Rough figures, taken from calculations and perturbed at random.

Within the approximate r2SCAN+rVV10 with HSE06 band edges approximation, the valence band offset Ev(film) − Ev(substrate) for CdSnAs2(110)/ZrCoBi(110) takes the value about 0.29 eV.
The valence band offset Ev(film) − Ev(substrate) that approximate r2SCAN+rVV10 with HSE06 band edges assigns to P63/mmc Mg3BN3(10-10) on Fdd2 Ag2O3(110) is about 1.21 eV.
Evaluating the valence band offset Ev(film) − Ev(substrate) for CsH(100)/CuInO2(01-12) with approximate r2SCAN+rVV10 with HSE06 band edges gives about -0.46 eV.
In approximate r2SCAN+rVV10 with HSE06 band edges, the valence band offset Ev(film) − Ev(substrate) associated with Pm-3m Ca3PN(110) on P21/c Ca3WO6(10-1) is about 4.02 eV.
The valence band offset Ev(film) − Ev(substrate) for La2Si2O7(001)/LaCuOS(001), according to approximate r2SCAN+rVV10 with HSE06 band edges, is -3.2 eV.
Modelling AlN(0001)A/RbSmO2(0001) (remark: 4f levels left out) with approximate r2SCAN+rVV10 with HSE06 band edges, one finds that the valence band offset Ev(film) − Ev(substrate) is -1.85 eV.
According to approximate r2SCAN+rVV10 with HSE06 band edges, the valence band offset Ev(film) − Ev(substrate) for Sr2ZnN2(001)/trigonal Si3N4(10-10) equals 2.83 eV.
The approximate r2SCAN+rVV10 with HSE06 band edges number for the valence band offset Ev(film) − Ev(substrate) of cubic GaN(110)/InGaO3(10-12) is 1.38 eV.
Modelling Pb2O3(100)/GaAs(110) with approximate r2SCAN+rVV10 with HSE06 band edges, one finds that the valence band offset Ev(film) − Ev(substrate) is -0.36 eV.
Density functional theory with approximate r2SCAN+rVV10 with HSE06 band edges puts the valence band offset Ev(film) − Ev(substrate) for NaBr(110)/K2PdCl4(201) at about 0.08 eV.
For P21/m HfSe3(001) on P4/nmm SnO(001), approximate r2SCAN+rVV10 with HSE06 band edges gives the valence band offset Ev(film) − Ev(substrate) as -0.34 eV.
What does approximate r2SCAN+rVV10 with HSE06 band edges give for the valence band offset Ev(film) − Ev(substrate) of CaGa4O7(20-1)/rhombohedral Ga2O3(10-11)? about 1.19 eV.
